Surrogate-model predictions

Crystal  Functional  Remark  Ideal work of separation [J m-2]
interface between Au(001) and Co-terminated FeSi-structured CoSi(111)  surrogate r²SCAN+rVV10  this method has passed no lab check, and failed one on pairs that react  2.63